Properties predicted by machine learning for known or invented materials (not calculations):

We ran ML-r2SCAN meta-GGA on a neutral Tl vacancy in TlAcW2O8 (I-4) (Tl-rich) and found that its E_form is 2.1 eV. We ran ML-r2SCAN+rVV10 on tetragonal Pt2Si(101) on top of rhombohedral Bi2Te2Se(0001) (remark: this method failed a lab check) and found that its work of separation per unit area is 0.8 J m⁻².